Machine-learning estimates, not calculations

P4/nmm TaMoN(001) on P41212 Ti5Si4(101) / estimated r²SCAN+rVV10 / work of separation 2.36 J/m²
P63/mmc C(0001) on P63/mcm Zr5Al3C(0001) / estimated r²SCAN+rVV10 / work of separation 1.09 J/m²
P4/mmm CuAu(101) on top of P6₃/mmc Ti₂GaN(0001) / estimated r²SCAN+rVV10 / work of separation 4.12 J/m²
F-43m aluminum antimonide (100) on top of R-3m CuRhO₂(01-12) / estimated r²SCAN+rVV10 / work of separation 2.03 J/m²
R-3m CuRhO₂(10-14) on top of Pnnm platinum dioxide (010) / estimated r²SCAN+rVV10 / work of separation 3.41 J/m²
P6₃/mmc dysprosium(10-10) on top of P6₄22 tantalum disilicide (10-10) / estimated r²SCAN+rVV10 / work of separation 3.4 J/m²
Pm-3m LaZn(110) on top of R-3m RbHoO₂(10-14) / estimated r²SCAN+rVV10 (remark: this method failed a lab check: work of separation) / work of separation 1.23 J/m²
Pm-3m SmRh(110) on P-1 HfZrO4(001) [baddeleyite (001)] / estimated r²SCAN+rVV10 (remark: this method failed a lab check: work of separation) / work of separation 2.1 J/m²